Surrogate-model predictions for materials that may not exist (not calculations)

* orthorhombic K2PtS2(011)/tetragonal SrWO4(101) heterointerface: ML-r2SCAN+rVV10 with HSE06 band edges valence offset (film less substrate) 3.25 eV
* cubic AlP(110)/tetragonal InGaAs2(112) [zincblende (110)] heterointerface: ML-r2SCAN+rVV10 with HSE06 band edges valence offset (film less substrate) -1.19 eV
* monoclinic Al2O3(100)/orthorhombic Ba2In2O5(100) heterointerface: ML-r2SCAN+rVV10 with HSE06 band edges valence offset (film less substrate) -2.61 eV
* Fm-3m Rb2PtCl6(100) on Pnma LaRhO3(101): ML-r2SCAN+rVV10 with HSE06 band edges valence offset (film less substrate) -1.71 eV
* cubic Ar(100)/cubic ZnTe(110) heterointerface: ML-r2SCAN+rVV10 with HSE06 band edges valence offset (film less substrate) -5.64 eV
* rhombohedral CuGaO2(01-12)/B1 CdO(100) heterointerface: ML-r2SCAN+rVV10 with HSE06 band edges valence offset (film less substrate) 1.01 eV
* cubic SrS(100)/rhombohedral Bi2Te3(0001) heterointerface: ML-r2SCAN+rVV10 with HSE06 band edges valence offset (film less substrate) -0.09 eV
* F-43m GaSb(110) on Pn-3m SiC2N4(100): ML-r2SCAN+rVV10 with HSE06 band edges valence offset (film less substrate) 2.31 eV
* trigonal MgCl2(0001)/orthorhombic KAs(010) heterointerface: ML-r2SCAN+rVV10 with HSE06 band edges valence offset (film less substrate) -6.29 eV
* cubic ZnS(111)A/cubic Si(111) heterointerface: ML-r2SCAN+rVV10 with HSE06 band edges valence offset (film less substrate) -1.52 eV
* rhombohedral Ca2PI(10-14)/rhombohedral SrCN2(01-12) heterointerface: ML-r2SCAN+rVV10 with HSE06 band edges valence offset (film less substrate) 1.62 eV
* orthorhombic LaAsTe(001)/Al(100) [Fd-3m] heterointerface: ML-r2SCAN+rVV10 with HSE06 band edges valence offset (film less substrate) 0.41 eV
* cubic perovskite RbCaF3(100)/cubic SrSe(100) heterointerface: ML-r2SCAN+rVV10 with HSE06 band edges valence offset (film less substrate) -5.03 eV
* tetragonal Ba2SnO4(001)/low-pressure Mg3BN3(10-10) heterointerface: ML-r2SCAN+rVV10 with HSE06 band edges valence offset (film less substrate) -1.53 eV
* P-3m1 MgBr2(0001) on C2221 BaNb2O6(001), fit 2: ML-r2SCAN+rVV10 with HSE06 band edges valence offset (film less substrate) -0.55 eV
* hexagonal MoTe2(0001)/trigonal Se(10-10) heterointerface: ML-r2SCAN+rVV10 with HSE06 band edges valence offset (film less substrate) 0.20 eV
* cubic SrTe(100)/monoclinic ZnAs2(010) heterointerface: ML-r2SCAN+rVV10 with HSE06 band edges valence offset (film less substrate) -0.51 eV
* P-3m1 Li2CeP2(0001) on P21/c Ba2Bi2O5(10-1): ML-r2SCAN+rVV10 with HSE06 band edges valence offset (film less substrate) 1.42 eV
* Fm-3m Rb2TeCl6(100) on I41/amd NbBO4(110): ML-r2SCAN+rVV10 with HSE06 band edges valence offset (film less substrate) 2.25 eV
* tetragonal Si3Ge(112) [diamond structure (110)]/tetragonal BaTiO3(100) heterointerface: ML-r2SCAN+rVV10 with HSE06 band edges valence offset (film less substrate) 2.84 eV
* Fm-3m Mg2Sn(111) on Pnma YScO3(110): ML-r2SCAN+rVV10 with HSE06 band edges valence offset (film less substrate) 4.26 eV
* tetragonal GeO2(110)/cubic ZnGa2O4(100) heterointerface: ML-r2SCAN+rVV10 with HSE06 band edges valence offset (film less substrate) 0.56 eV
* orthorhombic Sc2Te3(001)/B3 BeTe(110) heterointerface: ML-r2SCAN+rVV10 with HSE06 band edges valence offset (film less substrate) 0.62 eV
* rhombohedral RbLaS2(0001)/orthorhombic BeSiN2(010) heterointerface: ML-r2SCAN+rVV10 with HSE06 band edges valence offset (film less substrate) 4.18 eV
* cubic RbF(100)/tetragonal CuGaTe2(110) heterointerface: ML-r2SCAN+rVV10 with HSE06 band edges valence offset (film less substrate) -3.61 eV
* orthorhombic CsS(011)/hexagonal WS2(0001) heterointerface: ML-r2SCAN+rVV10 with HSE06 band edges valence offset (film less substrate) 0.83 eV
* cubic VFeSb(110)/tetragonal Cu2ZnGeS4(110) heterointerface: ML-r2SCAN+rVV10 with HSE06 band edges valence offset (film less substrate) 0.28 eV
* P4/nmm CaHBr(001) on P63/mmc WS2(0001): ML-r2SCAN+rVV10 with HSE06 band edges valence offset (film less substrate) -1.88 eV
* Pnma LaInO3(110) on Cmc21 Ca3Ti2O7(100): ML-r2SCAN+rVV10 with HSE06 band edges valence offset (film less substrate) -0.02 eV
* Pnnm PtO2(010) on I4/mmm Bi2O2Se(103), fit 2: ML-r2SCAN+rVV10 with HSE06 band edges valence offset (film less substrate) -0.49 eV
* tetragonal CdSiAs2(101)/cubic BP(110) heterointerface: ML-r2SCAN+rVV10 with HSE06 band edges valence offset (film less substrate) 0.25 eV
* rhombohedral B6P(01-12)/rhombohedral RhF3(01-12) heterointerface: ML-r2SCAN+rVV10 with HSE06 band edges valence offset (film less substrate) 0.35 eV